Estimates, from a fitted model

Columns: ML-estimated Debye temperature [K]; ML-estimated bulk modulus [gigapascals]
Tl4Ag7Si6 = 187 67
NbFeB2 = 723 270
Ti0.8Pd0.2 = 366 130
NdTaGe3 (P63/mmc) = 307 110
La0.95Ce0.05SI (Pnma) = 201 41
Pr0.43Ca0.57MnO3 = 541 170
Li3Pt7 = 270 180
LaGe3Au = 256 90